{"compound": "As9H13NOS2", "space_group": "P21/m", "method": "ML-r²SCAN+rVV10 shifted to the HSE06 gap", "predicted onset energy in excess of the band gap Eg [eV]": 0.155}
{"compound": "hexagonal YNi3Al2", "space_group": "P6/mmm", "method": "ML-r²SCAN", "net magnetization [μ_B/atom]": 0.001}